Estimates from a network trained on simulations for real and hypothetical materials:

Fm-3m Ir (110) with a P21/m PbTi3O7 (001) overlayer
functional: ML-r2SCAN+rVV10
smallest cross-interface atomic separation: 1.9 Å

F-43m InSb (111)A deposited on F-43m VFeSb (110)
functional: ML-r2SCAN+rVV10 with HSE06 band edges
E_c(film) - E_c(substrate): -1.0 eV

Hf2TiPd4As4 [Pm]
functional: ML-r2SCAN
resistivity × MFP, worst axis: 252 ×10⁻¹⁶ Ω m²

NaSiPTe [Pca21]
functional: ML-r2SCAN
estimated smallest valence-to-conduction band separation at the same k-point: 2.0 eV

MgScAlP2N6 [C2]
functional: ML-r2SCAN+rVV10 shifted to the HSE06 gap
n(589 nm): 2.2

Mn2GaCr3S8 [R-3m]
functional: ML-r2SCAN
maximum sphere-projected spin moment: 4.0 μB

YbMgO2 [I41/amd]
functional: ML-r2SCAN
bare intraband plasma frequency ħω_p: 1.6 eV

Hf4ZrRh5 [P4/mmm]
functional: ML-r2SCAN
Debye temperature θ_D: 205 K

Lu2ZrInO [P4/mmm]
functional: ML-r2SCAN
ε″ (interband, 3 eV): 13

Ti3TaSe6 [R-3]
functional: ML-r2SCAN
second-order elastic constant C13: 38 GPa

interface between HfW2 and Ge (110)
functional: ML-r2SCAN with HSE06 band edges
remark: this method failed a lab check
E_F − E_v at the interface: 0.2 eV

Mg6PtZn5 [P2/m]
functional: ML-r2SCAN
reflectivity (450 nm): 79 %

MgAgAu4 [C2/m], (201) surface
functional: ML-r2SCAN
mean in-plane tensile surface stress: 2.0 N/m

Sc2NiGeGa [C2/m]
functional: ML-r2SCAN
bulk resistivity × electron mean free path: 23 ×10⁻¹⁶ Ω m²

Pt2Au4Al3Sn [P-4m2]
functional: ML-r2SCAN
ε″ (interband, 3 eV): 10

Cd2SiTe5 [Pnma]
functional: ML-r2SCAN+rVV10
estimated smallest valence-to-conduction band separation at the same k-point: 0.9 eV